- Tm2IF5 (F222, orthorhombic): ML-HSE (remark: 4f levels left out) predicted band gap 4.78 eV
- cubic HoMg(110) deposited on cubic SiC2N4(110): ML-r2SCAN+rVV10 with HSE06 band edges (remark: this method failed a lab check; 4f levels left out) electron barrier 2.21 eV
- AuAl2(111)/1L α-In2Se3 (tetrahedral In down) contact: ML-r2SCAN+rVV10 unrelaxed work of separation 0.49 J/m²
- Sr3RuO5 (P4/mbm, tetragonal): ML-r²SCAN plasma frequency 1.43 eV
- glassy Ge36As15Se49: ML-r²SCAN (remark: a learned potential made the glass) static dielectric constant 13.9
- YAg5Al7 (Imm2, orthorhombic), (110)-oriented surface: ML-r²SCAN surface energy 1.13 J/m2
- Pt2Ge (I4/mmm, tetragonal): ML-r²SCAN mean linear thermal expansion at 300 K 9.8 ppm/K
- amorphous SiO2–HfO2 dielectric stack incorporating a layer of Sr–Na–O with cation fractions of 50% Sr and 50% Na: ML-r²SCAN (remark: a learned potential made the glass; this method failed a lab check; the HfO2 is largely crystalline) threshold shift -1.416 V